Provenance: each value below was estimated by a machine-learned model emulating the named method, and none was calculated or measured. Some random noise has been added.

For an interstitial Mn atom paired with the Nb-on-Ge substitution at nearest-neighbour distance in SiGe, the neutral-state binding energy at the surrogate HSE06 level of theory is 1.58 eV.
If surrogate HSE06 is used for germanium containing the Nb interstitial attached to a vacant site bordered by two B in substitutional positions, the resulting neutral-interstitial binding energy is 4.5 eV.
Note that the surrogate HSE06 pair binding strength (energy by which the neutral pair lies below its separate neutral constituents) for a defect pair in Ge (Fd-3m) with the Ti-on-Ge substitution next to an extra Nb atom between lattice sites is 1.5 eV.
We consider a vacant site bordered by one N and two Te in substitutional positions in germanium, for which the surrogate HSE06 total binding energy (fully separated minus clustered, neutral charge states throughout) is about 6.5 eV.
Next is vanadium at an interstitial site held at a vacancy whose nearest neighbours include two S in Ge (Fd-3m) (remark: all defects neutral), where surrogate HSE06 puts the interstitial-to-cluster binding energy at 2.8 eV.
With exchange and correlation described by surrogate HSE06, the defect-defect binding energy for a single Au interstitial immediately neighbouring Ru at a site normally held by Ge in SiGe, ordered as zinc blende (the real alloy is random) (remark: all defects neutral) is 1.73 eV.
At the surrogate HSE06 level, the binding energy (separated minus paired, all defects neutral) for an extra Zn atom between lattice sites in the first coordination shell of the S_Ge substitutional defect in SiGe is 1.77 eV.
The surrogate HSE06 complex binding energy (sum of the two neutral formation energies minus that of the neutral pair) for substitutional Ba on the Ge site adjacent to O at a site normally held by Ge in germanium is 3.32 eV.
With the surrogate HSE06 functional, the pair binding energy (neutral charge states, negative if unbound) for the Cu_Ge substitutional defect in the first coordination shell of the Br-on-Ge substitution in germanium works out to 2.0 eV.
Surrogate HSE06 trap binding energy (last interstitial only, all species neutral, positive if trapped) for germanium containing the Cl_i defect attached to a single Mg3V defect: 4.09 eV.
The predicted stepwise interstitial binding energy for a single Fe interstitial attached to the Mg4V cluster in silicon (remark: all defects neutral), using surrogate HSE06, is 2.3 eV.
Checked the surrogate HSE06 binding energy (cost of moving the two defects far apart, all species neutral) for the H interstitial directly beside W occupying one Si site in Si and got 2.09 eV.
Here the interstitial trapping energy (energy before capture minus energy after, neutral charge states throughout) for interstitial Zr bound to a vacant site bordered by four Al in substitutional positions in germanium is given by surrogate HSE06 as about 1.9 eV.
Surrogate HSE06 puts the sequential binding energy (energy with which the preformed neutral cluster holds one further neutral interstitial) for the F interstitial trapped by a monovacancy with one Mg substituted in its first shell in germanium at about 2.0 eV.
In this work, the pair binding strength (energy by which the neutral pair lies below its separate neutral constituents) for a single Au interstitial and an extra W atom between lattice sites on neighbouring sites in Ge at the surrogate HSE06 level is 0.41 eV.
Method: surrogate HSE06; property: binding energy; structure: substitutional H as a nearest neighbour of Nb at a site normally held by Ge in Ge (Fd-3m) (remark: all defects neutral); value: 2.2 eV.
Method: surrogate HSE06; property: trapping energy (energy released when the neutral cluster binds one more neutral interstitial); structure: a cluster of two Mg substituted next to a vacancy in Si (Fd-3m) after capturing the O_i defect; value: about 2.35 eV.
